ML estimates for known or invented materials (not simulated directly)

Crystal; Symmetry; Functional; ρ(300 K) [micro-ohm cm]
ordered Hf0.5Zr0.5VAs; I4mm; ML-r2SCAN meta-GGA; 25
K7NaTe; P-6m2; ML-DFT (PBEsol); 9
Hf4Ti4InOs4; Cm; ML-r2SCAN meta-GGA; 71
Hf2ScNb3Si; P21/m; ML-r2SCAN meta-GGA; 108
Sr3Ca3SnPt; I-43m; ML-r2SCAN meta-GGA; 64
Sr6DyTiSiAg21; P3m1; ML-r2SCAN meta-GGA; 41
Zr3Cu5; P-1; ML-r2SCAN meta-GGA; 66
TiAuP; P3; ML-PBEsol + SOC; 78
V3Os; P4/mbm; ML-r2SCAN meta-GGA; 11
Ba4IrAg; C2/c; ML-PBEsol + SOC; 90
SnRh2Ge2; I4/mmm; ML-r2SCAN meta-GGA; 26
WTe; Pm-3m; ML-PBEsol + SOC; 59
Sc7Al18Fe2NiRh7; Cmcm; ML-PBEsol + SOC; 78
PtCo5Zn3; Imm2; ML-r2SCAN meta-GGA; 12
CaGaAl; P63/mmc; ML-DFT (PBEsol); 32
Ca5Pd2; C2/c; ML-r2SCAN meta-GGA; 26
ordered Al0.875Ga0.125Os; Pm-3m; ML-PBEsol + SOC; 8
Nb10Pd7; P-31m; ML-r2SCAN meta-GGA; 80
La2Mg4RhPt; Amm2; ML-DFT (PBEsol); 51
Ti2Po; P4/nmm; ML-r2SCAN meta-GGA; 101
SrAl3Si; I4mm; ML-r2SCAN meta-GGA; 21
SrLiNi16Sb4As4; P3m1; ML-r2SCAN meta-GGA; 40
VIn2GeMo3; C2/m; ML-r2SCAN meta-GGA; 72
Ca2LaAg3Sn6; I4/mmm; ML-r2SCAN meta-GGA; 43